Ga0.96Ca0.04O1.48 glass was studied in ML-r2SCAN+rVV10 (remark: a learned potential made the glass), where its Young's modulus equals 114 GPa.

Al0.45W0.31Nb0.24O2.21 glass was studied in ML-r2SCAN+rVV10 (remark: a learned potential made the glass), where its Young's modulus equals 64 GPa.

glassy Sr0.68P0.32 was studied in ML-DFT-r2SCAN (remark: a learned potential made the glass; the modulus is about 15% above a fully relaxed glass's), where its Young's modulus equals 28.1 GPa.

B0.48W0.28La0.24O1.92 glass was studied in ML-r2SCAN+rVV10 (remark: a learned potential made the glass), where its Young's modulus equals 45.6 GPa.

amorphous Si42N47C11 at 2.334 g/cm³ was studied in ML-r2SCAN+rVV10 (remark: a learned potential made the glass), where its Young's modulus equals 178 GPa.

a-La0.63Si0.21Nb0.16O1.765 was studied in ML-r2SCAN+rVV10 (remark: a learned potential made the glass), where its Young's modulus equals 78 GPa.

Within ML-r2SCAN+rVV10, La0.49Sc0.35Hf0.16O1.58 glass (remark: a learned potential made the glass) is found to have a Young's modulus of 104 GPa.

amorphous Ge43As7Se50 was studied in ML-r2SCAN+rVV10 (remark: a learned potential made the glass), where its Young's modulus equals 27.5 GPa.

Within ML-r2SCAN+rVV10, Se0.4Sb0.32S0.28 glass (remark: a learned potential made the glass) is found to have a Young's modulus of 19.3 GPa.

S0.4Ge0.27As0.22Te0.11 glass was studied in ML-r2SCAN+rVV10 (remark: a learned potential made the glass), where its Young's modulus equals 22.8 GPa.

Se0.61As0.26Ag0.13 glass was studied in ML-r2SCAN+rVV10 (remark: a learned potential made the glass), where its Young's modulus equals 21.3 GPa.

Within ML-r2SCAN+rVV10, Hf0.94P0.06O2.03 glass (remark: a learned potential made the glass) is found to have a Young's modulus of 143 GPa.

Within ML-r2SCAN+rVV10, Ge0.38S0.32As0.3 glass (remark: a learned potential made the glass) is found to have a Young's modulus of 38.2 GPa.

Within ML-DFT-r2SCAN, amorphous Zr61P24B15 (remark: a learned potential made the glass; the modulus is about 15% above a fully relaxed glass's) is found to have a Young's modulus of 134 GPa.

amorphous Si45Al40B15 oxide was studied in ML-r2SCAN+rVV10 (remark: a learned potential made the glass), where its Young's modulus equals 76 GPa.

Within ML-r2SCAN+rVV10, Ta0.82La0.18O2.32 glass (remark: a learned potential made the glass) is found to have a Young's modulus of 86 GPa.

glassy Ni0.53Co0.28B0.12Ge0.07 was studied in ML-DFT-r2SCAN (remark: a learned potential made the glass; the modulus is about 15% above a fully relaxed glass's), where its Young's modulus equals 132 GPa.

Te0.55Ge0.23As0.22 glass was studied in ML-r2SCAN+rVV10 (remark: a learned potential made the glass), where its Young's modulus equals 21.5 GPa.

Within ML-r2SCAN+rVV10, Hf0.6Si0.24Zr0.16Ox glass (remark: a learned potential made the glass) is found to have a Young's modulus of 123 GPa.

Within ML-r2SCAN+rVV10, Si0.48Lu0.38Y0.14O1.74 glass (remark: a learned potential made the glass) is found to have a Young's modulus of 93 GPa.

Within ML-DFT-r2SCAN, Y0.53N0.4La0.07 glass (remark: a learned potential made the glass; the modulus is about 15% above a fully relaxed glass's) is found to have a Young's modulus of 78 GPa.

boron silicon zirconium oxynitride glass (Si/(B+Si+Zr) = 0.28, Zr/(B+Si+Zr) = 0.27, N/(N+O) = 0.67) was studied in ML-r2SCAN+rVV10 (remark: a learned potential made the glass), where its Young's modulus equals 133 GPa.

amorphous Co70B18P12 was studied in ML-DFT-r2SCAN (remark: a learned potential made the glass; the modulus is about 15% above a fully relaxed glass's), where its Young's modulus equals 181 GPa.

Within ML-r2SCAN+rVV10, amorphous Ge65Si17Cu10Bi8 oxide (remark: a learned potential made the glass) is found to have a Young's modulus of 46.6 GPa.